Estimated by a model fitted to DFT

compound  space group  system  functional  migration enthalpy [eV]
SiC  P63mc  mobile interstitial Ta, q = +4, 4H  estimated r2SCAN  2.26